# Neural-network predictions (not simulated directly)

| formula | method | remark | elastic modulus [GPa] |
|---|---|---|---|
| amorphous gallium-zinc-germanium-sulfur (57 at.% Ga, 11 at.% Zn, 5 at.% Ge and 27 at.% S) | ML-r2SCAN+rVV10 | a learned potential made the glass | 74 |
| a-Si<sub>24.2</sub>Te<sub>14.2</sub>O<sub>31.4</sub>N<sub>30.2</sub> | ML-r2SCAN+rVV10 | a learned potential made the glass | 97 |